Within ML-r²SCAN, Ga3GeRh12 (P4/mmm, no. 123) is found to have an ω_p,max of 4.88 eV.
Ba2Br2Te (Pnma, no. 62) (at T = 300 K) was studied in ML-r2SCAN+rVV10, where its median heat-carrier lifetime equals 7.0 ps.
Within ML-r2SCAN shifted to the HSE06 gap, In4La2NiO22P8 (C2/m, no. 12) is found to have a direct-transition absorption coefficient α(589 nm) of 0.0 per μm.
Within ML-r²SCAN, MoP6V (Pmm2, no. 25) is found to have a ρλ figure of merit along the worst transport axis of 71 ×10⁻¹⁶ Ω m².
GaO3Sc (Pnma, no. 62) was studied in ML-r²SCAN, where its elastic constant C44 equals 90.5 GPa.
Within ML-r2SCAN+rVV10, K3ScPu2Te6 (C2/m) is found to have a formation energy E_f calculated with spin–orbit coupling (SOC) of -1.45 eV/atom.
Within ML-r²SCAN, BaCa2RuO5 (Immm) is found to have a density of 5.30 g/cm³.
Ag2ZnSnTe2Se2 (C2) was studied in ML-r2SCAN+rVV10, where its incompressibility K equals 49 GPa.